ML estimates for known or invented materials (not first-principles results).

Crystal & Symmetry & Case & Functional & Remark & Result \\
\hline
a-(TeO$_{2}$)$_{0.59}$(SnO$_{2}$)$_{0.41}$ & - & - & ML-r2SCAN+rVV10 & a learned potential made the glass & formation energy -1.38 eV/atom \\
Re$_{3}$As$_{7}$ & Im$\bar{3}$m, no. 229 & - & ML-r2SCAN+rVV10 & - & predicted band gap 0.00 eV \\
CuZn(110) on HfSiO4(101) (zircon structure) & - & - & ML-r2SCAN+rVV10 with HSE06 band edges & - & electron barrier 3.51 eV \\
a-As$_{14}$S$_{86}$ & - & - & ML-r2SCAN+D3 & a learned potential made the glass & formation energy 0.02 eV/atom \\
V2Cr3Ge3 & Ama2 & - & ML-r²SCAN & - & plasma frequency 1.68 eV \\
CuAuGa2S4 & Fmm2 & Sn on Ga's site & ML-r2SCAN with HSE06 band edges & further charges may be stable & transition level above valence band (0/-1) 1.55 eV \\
Bi2OS2 & R3m & S on Bi's site & ML-r2SCAN+rVV10 with HSE06 band edges & further charges may be stable & transition level above valence band (+1/0) 0.81 eV \\
a-In$_{10}$Ag$_{4}$Sb$_{7}$Se$_{79}$ & - & - & ML-r2SCAN with HSE06's shift & a learned potential made the glass; this method failed a lab check & predicted Tauc gap 1.07 eV \\
1L arsenene contacted by VN(100) & - & - & ML-r2SCAN+rVV10 with HSE06 band edges & this method failed a lab check & electron barrier 0.35 eV \\
CaRhSb$_{4}$ & Pmma, no. 51 & - & ML-r2SCAN, from the Fermi surface & - & mean plasma frequency 3.19 eV \\
ScMn3Si2 & P6/mmm & - & ML-r²SCAN & without LO-TO splitting & highest zone-center phonon 421 cm⁻¹ \\
TmCo4B4 & P42/nmc & - & ML-r²SCAN & - & plasma frequency 2.18 eV \\
Ti$_{10}$GeBi$_{6}$(0001) slab & P$\bar{3}$1m, no. 162 & - & ML-r²SCAN & - & work function 3.54 eV \\
Sb & R$\bar{3}$m, no. 166 & dilute Au dopant & ML-r2SCAN+rVV10 & - & heat of solution from its element 0.64 eV \\
TbTl3 & Pm-3m & - & ML-r²SCAN & - & bulk modulus 56 GPa \\
Sr$_{4}$Hf$_{3}$MoO$_{12}$ & I$\bar{4}$3d, no. 220 & - & ML-r²SCAN & - & predicted band gap 0.33 eV \\
Sn$_{2}$SeI$_{2}$(01$\bar{1}$2) slab & R$\bar{3}$m, no. 166 & - & ML-r2SCAN+rVV10 & - & ionization energy 5.16 eV \\
Sr$_{3}$Ca/ZrO$_{2}$ stack & - & - & ML-r²SCAN & a learned potential made the glass; this method failed a lab check & effective work function 3.52 eV \\
LuAsO4 & I41/a & (112) surface, from the bulk band edges & ML-HSE06 & - & ionization energy 8.97 eV \\
Th$_{3}$As$_{2}$N$_{2}$ & C2/m, no. 12 & neutral missing N atom (VN), N-rich & ML-r²SCAN & - & formation energy 3.62 eV \\
1L PtS$_{2}$ contacted by Sc(10$\bar{1}$0) & - & - & ML-r2SCAN+rVV10 & - & unrelaxed work of separation 6.65 J/m² \\
Sr$_{2}$CoN & P4/mmm, no. 123 & - & ML-r2SCAN+rVV10 & - & predicted band gap 0.00 eV \\
P$_{2}$S$_{7}$ & P2$_{1}$/c, no. 14 & substitutional N on the S site (NS) & ML-r2SCAN+rVV10 with HSE06 band edges & further charges may be stable & transition level above valence band (0/-1) 1.03 eV \\
P$\bar{3}$m1 MgCl$_{2}$(0001)/Fd$\bar{3}$m C(110) heterojunction & - & - & ML-r2SCAN+rVV10 with HSE06 band edges & - & valence offset (film less substrate) -2.22 eV \\
Li$_{3}$Zn$_{2}$FeO$_{6}$(20$\bar{3}$) slab & C2/m, no. 12 & from the bulk band edges & ML-HSE06 & - & ionization energy 6.51 eV \\
PtSi on AlAs(110) & - & - & ML-r²SCAN & - & interface energy 0.73 J/m² \\
Sb(0001) on Al-terminated Nb$_{2}$AlC(0001) & - & - & ML-r2SCAN+rVV10 & this method failed a lab check & work of separation 1.08 J/m² \\
In$_{0.1875}$Al$_{0.8125}$N/In$_{0.3125}$Al$_{0.25}$Ga$_{0.4375}$N heterojunction on Al$_{0.1875}$Ga$_{0.8125}$N(10$\bar{1}$0) & - & - & ML-HSE06+SOC & this method failed a lab check & electron barrier from the first layer into the second -0.76 eV \\
Sr$_{0.5}$Pb$_{0.5}$Hf$_{0.25}$Ti$_{0.75}$O$_{3}$/KTa$_{0.75}$Nb$_{0.25}$O$_{3}$ heterojunction on LSAT(001) & - & - & an ML model of a dielectric-dependent hybrid+SOC & this method failed a lab check & hole barrier from the first layer into the second 1.35 eV \\
Co$_{51}$Ni$_{28}$B$_{21}$ metallic glass & - & - & ML-r²SCAN & a learned potential made the glass & formation energy 0.01 eV/atom \\
CuNi$_{2}$Ti$_{3}$(PO$_{4}$)$_{6}$ & P1, no. 1 & - & ML-r2SCAN+U & - & bulk modulus 141 GPa \\
V$_{3}$Rh contact to 4H-SiC(000$\bar{1}$) & - & - & ML-r2SCAN with HSE06 band edges & this method failed a lab check & electron barrier 1.40 eV \\